The following values are all machine-learning estimates of the named functional's results, rather than calculations or measurements. Some random noise has been added.

This section concerns the titanium aluminide (101)/rhombohedral trifluoride-type aluminum fluoride (01-12) interface with an amount of Mn equivalent to 0.85 ML (remark: not checked against measurements), whose work of separation (relaxed, with the impurity staying on whichever surface gives the lower energy) in ML-predicted r2SCAN is 0.40 J m-2.
Going by ML-predicted r2SCAN+rVV10, the relaxed adhesion energy (work per area to split the interface, minimized over which surface keeps the impurity) for an overlayer of nickel monoaluminide (110) on rock salt-type zirconium carbide (001) with B at 1/3 monolayer coverage at the buried interface (remark: this method has passed no lab check, and failed one on pairs that react) should be 3.9 J m-2.
Turning to Co in an interstitial position next to vanadium in an interstitial position in cubic boron arsenide (F-43m), the ML-predicted HSE06 binding energy (positive if they attract) (between neutral defects) amounts to 0.96 eV.
For a system consisting of the selenium-ruthenium pair (Se_{Si}–Ru_{Si}) in zinc blende Si0.5Ge0.5 (compositionally ordered alloy), the ML-predicted HSE06 binding energy (positive if they attract) (between neutral defects) is 1.3 eV.
This section concerns substitutional calcium complexed with substitutional nickel in diamond cubic silicon, whose complex binding energy (neutral defects, isolated defects minus complex) in ML-predicted HSE06 is 1.78 eV.
This section concerns a Ru dopant on a Si site adjacent to H at an interstitial site (Ru(Si)–H(i)) in zincblende Si0.5Ge0.5 (ordered alloy structure), whose binding energy (positive if they attract) (between neutral defects) in ML-predicted HSE06 is 1.9 eV.
